Formula	Space group	Method	Interband contribution to ε2 at 1.25 eV
MgRu2Si	Fm-3m	ML-DFT-r2SCAN	2.80
CuIn8	I4/mmm	ML-DFT-r2SCAN	46.7
Bi5Rh2Se12	C2/m	ML-DFT-r2SCAN	8.1
LaPd4Sn12	Im-3	ML-DFT-r2SCAN	36.9
CeCrAsO5	P4/nmm	ML-r2SCAN+U	0.94
Ca7ScGa12Au4	P-31m	ML-DFT-r2SCAN	32.1
Ba2Pt2Ga3Sn	Cm	ML-DFT-r2SCAN	22.1
Sc4TeY3	Pmmm	ML-DFT-r2SCAN	22.9
Ga3Ge2Al3	P-1	ML-DFT-r2SCAN	60
Pt4Rh3Si	I4/mmm	ML-DFT-r2SCAN	49.7
SrYFe2Si4	Amm2	ML-DFT-r2SCAN	20.8
BaCuGa2	R-3m	ML-DFT-r2SCAN	14.5
Pt5Zn4Al	P4/mmm	ML-DFT-r2SCAN	14.7
CaHf2ZrTa3P7	Pm	ML-DFT-r2SCAN	23.2
ZrFeH	Pmma	ML-DFT-r2SCAN	25.1
Ti2V4Si3C3	C2/c	ML-DFT-r2SCAN	27.4
ordered IrSn0.75Si0.25	Pmm2	ML-DFT-r2SCAN	21.1
LaWZnP2	I-4m2	ML-DFT-r2SCAN	17.4
Hf2Be2C3	R-3m	ML-DFT-r2SCAN	16.7
La6As3N2O	C2/m	ML-r2SCAN+rVV10	1.76
PdCu5Sn	P4/mmm	ML-DFT-r2SCAN	19.5
YCuSi	P-62m	ML-DFT-r2SCAN	22.3
La9Sc3PaGa3Pd18	P4/mmm	ML-DFT-r2SCAN	22.4
Au6SiBi2	Fm-3m	ML-DFT-r2SCAN	35.2
HfMoRu2	P4/mmm	ML-DFT-r2SCAN	31.9
Na18Sc2Ag4Se7	Pbam	ML-DFT-r2SCAN	8.2
Ra3Ga4Si2Pd15	Cm	ML-DFT-r2SCAN	25.1
Lu3BiSe2	R-3	ML-r2SCAN+rVV10	10.3
MgSc4N4	I4/mmm	ML-DFT-r2SCAN	6.8
AlPt5	C2/m	ML-DFT-r2SCAN	41.3
Ca3IrGa3	Cmcm	ML-DFT-r2SCAN	22.6
Pu8Ge3Se4S	R-3m	ML-r2SCAN+rVV10	14.1